Estimates for ideal, clean interfaces

| formula | method | work of interfacial separation [J m⁻²] |
|---|---|---|
| InBi (102) [P4/nmm] with a Pt₂Si (101) [I4/mmm] overlayer | ML-r²SCAN+rVV10 | 1.45 |
| KNdTe₂ (10-14) [R-3m] with a TbNiSb (110) [F-43m] overlayer | ML-r²SCAN+rVV10 | 0.89 |
| Li₂O (111) [Fm-3m] with a SiO₂ (10-10) [P3₂21] overlayer | ML-r²SCAN+rVV10 | 2.45 |
| HfPdSn (110) [F-43m] with a CdTe (100) [F-43m] overlayer | ML-r²SCAN+rVV10 | 1.62 |